Formula; Symmetry; Functional; Remark; Result
bilayer ScSbS4; -; ML-r²SCAN+rVV10; this method failed a lab check; work of separation 0.259 J/m²
cesium lithium oxide (Cs2Li4O3); I4/mmm; ML-DFT (r2SCAN); -; shear modulus 15.6 GPa